Machine-learning estimates, not calculations

surrogate r2SCAN+rVV10 predicts that I41/a SrMoO4(001) on R-3m NaYS2(10-14) has an interfacial work of separation of 0.93 J/m².

surrogate r2SCAN+rVV10 predicts that pyrochlore Bi2Ru2O7(111) on a body-centered cubic Li(110) substrate has an interfacial work of separation of 3.22 J/m².

surrogate r2SCAN+rVV10 predicts that orthorhombic Y4C5(100) on a hexagonal YSi2(11-20) substrate has an interfacial work of separation of 1.25 J/m².

surrogate r2SCAN+rVV10 predicts that orthorhombic YSi(010) on a B2 NdCd(110) substrate has an interfacial work of separation of 1.7 J/m².